Surrogate-model predictions

[ML-estimated r2SCAN+rVV10] NdGa2(0001) [P6/mmm]/TiSb2(112) [I4/mcm] stack: W_sep = 2.32 J m-2
[ML-estimated r2SCAN+rVV10] ThTe(111) [Pm-3m]/CoGe2(110) [Cmce] stack: W_sep = 3.04 J m-2
[ML-estimated r2SCAN+rVV10] CuSe2(101) [Pnnm]/Mo2N(001) [I41/amd] stack: W_sep = 2.39 J m-2
[ML-estimated r2SCAN+rVV10] Al(111) [Fm-3m]/NbGe2(10-10) [P6222] stack: W_sep = 2.51 J m-2
[ML-estimated r2SCAN+rVV10] NaCl(100) [Fm-3m]/AlInN2(110) [Pmc21] [wurtzite (10-10)] stack: W_sep = 0.63 J m-2
[ML-estimated r2SCAN+rVV10] Sr2Sn(001) [Pnma]/MgSe(100) [Fm-3m] stack: W_sep = 0.65 J m-2
[ML-estimated r2SCAN+rVV10] Co(100) [Fm-3m]/TiN(100) [Fm-3m] stack: W_sep = 2.64 J m-2
[ML-estimated r2SCAN+rVV10] WC(10-11) [P-6m2]/Pd(111) [Fm-3m] stack: W_sep = 4.54 J m-2
[ML-estimated r2SCAN+rVV10] NdSe(100) [Fm-3m]/Co(111) [Fm-3m] stack: W_sep = 2.17 J m-2
[ML-estimated r2SCAN+rVV10] Cmcm Pd3Te2(021) on Pm-3m CoGa(110): W_sep = 2.2 J m-2
[ML-estimated r2SCAN+rVV10] RhSi(111) [P213]/PbF2(111) [Fm-3m] stack (remark: this method failed a lab check: work of separation): W_sep = 0.79 J m-2
[ML-estimated r2SCAN+rVV10] YH2(111) [Fm-3m]/AgScO2(01-12) [R-3m] stack (remark: this method failed a lab check: work of separation): W_sep = 1.36 J m-2
[ML-estimated r2SCAN+rVV10] NbAs(001) [I41md]/ZnSe2(110) [Pa-3] stack (remark: this method failed a lab check: work of separation): W_sep = 2.89 J m-2
[ML-estimated r2SCAN+rVV10] PdTe(10-10) [P63/mmc]/TiB(101) [Pnma] stack: W_sep = 3.22 J m-2
[ML-estimated r2SCAN+rVV10] Sr3Sn2O7(100) [Cmcm]/Mg2SiO4(101) [Pnma] stack: W_sep = 1.84 J m-2
[ML-estimated r2SCAN+rVV10] BaPd(010) [Cmcm]/Ca3SnO(110) [Pm-3m] stack (remark: this method failed a lab check: work of separation): W_sep = 0.73 J m-2